Within an ML model of a dielectric-dependent hybrid + spin-orbit coupling, the NaTa0.25Sb0.75O3/YScO3 heterojunction on a (001) LaAl0.25In0.75O3 substrate (remark: this method failed a lab check) is found to have an electron barrier from the first layer into the second of 3.4 eV.